Rough figures, taken from calculations and perturbed at random.

The approximate HSE06 prediction for the segregation energy (from the interior of Ge) of antimony occupying the germanium site at the interface of GaAs grown on (110)-oriented germanium (impurity sheet density 1.46×10¹⁴ cm⁻²) is about -0.05 eV.
We consider HfSSe on WTeSe (remark: this method failed a lab check: barrier for holes), for which the approximate r²SCAN+rVV10 with HSE06 band edges hole barrier from the lower sheet into the upper is 0.67 eV.
For S on O's site next to a vacancy of O in monoclinic HfO2 (P21/c) (remark: a level of S_O–v_O may be missing), we find the approximate r2SCAN transition level above valence band (+1/0) to be about 3.40 eV.
[approximate HSE06] The shift of the band offsets (In0.5Al0.5As less In0.5Ga0.5As) for B_Al, B_Ga or B_In at the In0.5Al0.5As/In0.5Ga0.5As(001) interface (impurity sheet density 1.44×10¹⁴ cm⁻²) is 0.02 eV.
At the approximate r2SCAN level, the segregation energy (from the interior of In0.5Al0.5As) for selenium substituted for arsenic or phosphorus at the interface between In0.5Al0.5As and the InP(001) substrate (impurity sheet density 1.43×10¹⁴ cm⁻²) is -0.1 eV.
For reference, the approximate r²SCAN+rVV10 work of separation for NiMnSb(111) (F-43m) on Ho(0001) (P63/mmc) is 2.72 J/m².
Applied to the complex formed by Si incorporated on the In sublattice and F incorporated on the O sublattice in cubic In2O3, approximate HSE06 gives the binding energy (positive if they attract) (between neutral defects) as 0.03 eV.
Within the approximate r²SCAN+rVV10 with HSE06 band edges approximation, the electron barrier for the NbB(010) (Cmcm)/InGaAs2(112) (P-4m2) [zincblende (110)] interface (remark: this method failed a lab check: a barrier's change between two metals on one substrate) takes the value about 0.21 eV.
The approximate HSE06 value of the binding energy (positive if they attract) (between neutral defects) for C on Al's site next to interstitial H in alpha-Al2O3 (R-3c) is about 5.07 eV.
For reference, the approximate r2SCAN segregation energy (from the interior of Al0.25Ga0.75N) for Be in place of Al or Ga at the interface of Al0.25Ga0.75N on GaN(0001) (0.95×10¹⁴ per cm²) is about -0.1 eV.
